Provenance: each value below was estimated by a machine-learned model emulating the named method, and none was calculated or measured. Some random noise has been added.

The entry for Pd on Si (111) with a single Sb atom replacing Si at the interface (remark: an idealized interface) records the estimated DFT-r2SCAN segregation energy (dopant energy at the best interface site minus that inside the semiconductor) as -0.9 eV.
With exchange and correlation described by estimated DFT-r2SCAN, the interface segregation energy (referenced to the dopant inside the semiconductor, negative if the best interface site attracts it) for a single Ni interstitial at the interface of Ge (111) with an overlayer of VSn2 (remark: an idealized interface) is -1.98 eV.
The estimated DFT-r2SCAN result for the interface segregation energy (lowest-energy interface site minus semiconductor bulk site) of one Pd atom in an interstitial position at the interface of ScPt (relaxed from COD 1523662) on SiGe (001) (remark: an idealized interface) is -1.3 eV.
Density functional theory with estimated DFT-r2SCAN puts the segregation energy for one Zr atom in an interstitial position at the buried interface of CoSi-covered Si (110) (remark: an idealized interface) at -3.46 eV.
What does estimated DFT-r2SCAN give for the segregation energy (energy change on moving the dopant from inside the semiconductor to its most stable interface site) of interstitial Na at an interface site in the amorphous Y0.9Hf0.1O1.55/SiGe3 (001) stack (remark: an idealized interface; a learned potential made the glass)? -3.28 eV.
As for an interstitial Au atom where Yb3Si5 meets SiGe (001) (remark: an idealized interface), the dopant segregation energy (positive if the dopant prefers the semiconductor interior to every interface site) with estimated DFT-r2SCAN comes out at -4.2 eV.
At the estimated DFT-r2SCAN level, the segregation energy (negative when the best interface site is more stable than a site inside the semiconductor) for an extra Cl atom between lattice sites at the plane of contact between Zn and Si (110) (remark: an idealized interface) is -2.5 eV.
Here the interfacial segregation energy for an extra Pt atom between lattice sites sitting between the Y3Au2 (relaxed from COD 2018283) film and the SiGe (001) surface (remark: an idealized interface) is given by estimated DFT-r2SCAN as -2.27 eV.
Modelling LaZn4 on Si (001) with the Li interstitial at the interface (remark: an idealized interface) with estimated DFT-r2SCAN, one finds that the interface segregation energy (referenced to the dopant inside the semiconductor, negative if the best interface site attracts it) is -0.1 eV.
Estimated DFT-r2SCAN interfacial segregation energy for Li at an interstitial site at the plane of contact between Gd5Si3 and Ge (111) (remark: an idealized interface): about -0.9 eV.
The estimated DFT-r2SCAN prediction for the interface segregation energy (lowest-energy interface site minus semiconductor bulk site) of an interstitial B atom at the Si (001) face beneath a layer of Sr (fcc) (remark: an idealized interface) is about -2.25 eV.
The table lists the estimated DFT-r2SCAN interfacial segregation energy (energy at the preferred interface site, taking the semiconductor interior as zero) for the Cl interstitial located at the Ge (001)/ScGe (CrB type) boundary (remark: an idealized interface) as -2.90 eV.
The estimated DFT-r2SCAN data give the interface segregation energy for interstitial F at the boundary between Si (001) and a film of Lu (remark: an idealized interface) as about -3.1 eV.
